Formula & Functional & Remark & φ$_{Bn}$ [eV] \\
\hline
AlGaN$_{2}$(0001)/Ta$_{2}$Co interface & ML-r2SCAN with HSE06 band edges & this method failed a lab check & 1.1 \\
ZnO(0001)/VN interface & ML-r2SCAN with HSE06 band edges & this method failed a lab check & -0.3 \\
SiGe(100)/IrGe interface & ML-r2SCAN with HSE06 band edges & this method failed a lab check & 0.8 \\
Ge(111)/W$_{5}$Si$_{3}$ interface & ML-r2SCAN with HSE06 band edges & this method failed a lab check & 0.7 \\
InP(100)/Hf$_{5}$Si$_{3}$ interface & ML-r2SCAN with HSE06 band edges & this method failed a lab check & 0.4 \\
ZnO(10$\bar{1}$0)/Sc$_{3}$FeC$_{4}$ interface & ML-r2SCAN with HSE06 band edges & this method failed a lab check & -0.2 \\
MgB2 on SiGe(001) & ML-r2SCAN with HSE06 band edges & this method failed a lab check & 0.6 \\
InGaP$_{2}$(001)/LaZn interface & ML-r2SCAN with HSE06 band edges & this method failed a lab check & 0.5 \\